Estimates for ideal, clean interfaces

Within ML-r²SCAN+rVV10, the NiSb₂(101)/CrB(010) interface is found to have a W_sep of 2.83 J/m².

the LaRh₂(100)/MoO₃(100) interface was studied in ML-r²SCAN+rVV10 (remark: this method failed a lab check: work of separation), where its W_sep equals 3.13 J/m².

Within ML-r²SCAN+rVV10, Pb(111)/Sb₂O₃(100) (remark: this method failed a lab check: a work of adhesion's change between two substrates) is found to have a W_sep of 0.21 J/m².

the PtGe₂(110)/TiPtGe(100) interface was studied in ML-r²SCAN+rVV10 (remark: this method failed a lab check: work of separation), where its W_sep equals 2.32 J/m².

the Sr₃V₂O₈(011̄2)/hexagonal Si₃N₄(101̄0) interface was studied in ML-r²SCAN+rVV10, where its W_sep equals 2 J/m².

Within ML-r²SCAN+rVV10, the CuTe(001)/BaCO₃(100) interface (remark: this method failed a lab check: work of separation) is found to have a W_sep of 0.26 J/m².

Within ML-r²SCAN+rVV10, the SiTe₂(0001)/TaB(001) interface is found to have a W_sep of 2.2 J/m².

Within ML-r²SCAN+rVV10, the Li₂S(111)/YVO₄(100) interface is found to have a W_sep of 0.51 J/m².

Pnma Cr3C2(100) on I-42m Cu2CdSiTe4(103) was studied in ML-r²SCAN+rVV10 (remark: this method failed a lab check: work of separation), where its W_sep equals 2.2 J/m².

the V₈N(100)/AgAlS₂(101) interface was studied in ML-r²SCAN+rVV10 (remark: this method failed a lab check: work of separation), where its W_sep equals 2.64 J/m².

Within ML-r²SCAN+rVV10, P4/mmm CoPt(001) on P42/mnm MgF2(101) (remark: this method failed a lab check: work of separation) is found to have a W_sep of 0.69 J/m².

Within ML-r²SCAN+rVV10, Pm-3m RuAl(111) on F-43m InP(111)B (remark: this method failed a lab check: work of separation) is found to have a W_sep of 4.76 J/m².

Within ML-r²SCAN+rVV10, the As(0001)/RbO(011) interface (remark: this method failed a lab check: work of separation) is found to have a W_sep of 0.32 J/m².

Within ML-r²SCAN+rVV10, Ru(0001)/SrMoO₄(001) (remark: this method failed a lab check: a work of adhesion's change between two substrates) is found to have a W_sep of 0.99 J/m².

Within ML-r²SCAN+rVV10, the ZrRu(110)/TaN(112̄0) [P6̄m2] interface is found to have a W_sep of 3.87 J/m².

Within ML-r²SCAN+rVV10, R-3c Zr3O(0001) on Fm-3m Co2MnSi(110) is found to have a W_sep of 4.18 J/m².